ML estimates for possibly hypothetical materials (not simulated directly):

ML-r²SCAN gives the (1 1 0) surface plane of tetragonal NiSi2Ti [P4/nmm, no. 129] an electron work function of 4.41 eV.